ML estimates for known or invented materials.

ML-r²SCAN+rVV10 predicts that amorphous As25Se48Te27 (remark: a learned potential made the glass) has a formation energy of 0.04 eV/atom. ML-r2SCAN gives ordered Hf1.5Zr1.5N2 [No. 8] a shear modulus of 123 GPa. ML-r2SCAN gives (In,C)Ox-inserted amorphous SiO2/HfO2 (inserted cations: 75% In, 25% C) (remark: a learned potential made the glass; this method failed a lab check; the HfO2 is largely crystalline) a threshold shift of -0.155 V. ML-r2SCAN gives the (100) surface plane of BaZn2Ga2 [No. 139] a work function of 3.37 eV. ML-r²SCAN+U predicts that AgVF3 [No. 161] has an energy of formation of -2.33 eV per atom. ML-r²SCAN+rVV10 predicts that Ba6MnV2O12 [No. 146] has a mean electron mass of 6.0 electron masses. ML-r²SCAN+rVV10 predicts that a film of CrGeTe3 (0001) on RbAgO (101) (remark: this method failed a lab check) has a work of separation of 0.24 J/m². ML-r²SCAN+rVV10 predicts that the (0001) surface of Ti4LiCu7 [R-3m] has a work function of 3.41 eV.